ML-r²SCAN predicts that amorphous SiO2/HfO2 with an oxide layer of 75% Sr and 25% Hg (remark: a learned potential made the glass; this method failed a lab check; the HfO2 is largely crystalline) has a threshold voltage shift of -1.199 V.
ML-r²SCAN gives a (0001)-oriented surface of Ga4Si4C7 (space group P-3m1) an ionisation energy of 3.74 eV.
ML-r²SCAN gives LaNiIn2 (space group Pmma) an orientation-averaged linear expansion coefficient α(300 K) of 14.8 10⁻⁶/K.
ML-HSE06 predicts that NaAlO2 (space group I-42d) has a predicted Eg of 5.89 eV.